a LaPd3(100)/Ca4In6O13(100) (I-43m) stack was studied in ML-r2SCAN+rVV10 (remark: this method failed a lab check), where its work of separation equals 2.4 J/m².